Task: estimate the ML-r2SCAN with HSE06 band edges result for substitutional lanthanum on the zinc site in Sr4ZnO5 (I4/m) (remark: further charges may be stable).
Answer: transition level ε(0/1+) measured from the VBM 4.0 eV

Q: What does ML-r2SCAN with HSE06 band edges give for substitutional nitrogen on the oxygen site in Ag10Si4O13 (P-1) (remark: further charges may be stable)?
A: The transition level ε(0/1+) measured from the VBM is 0.1 eV.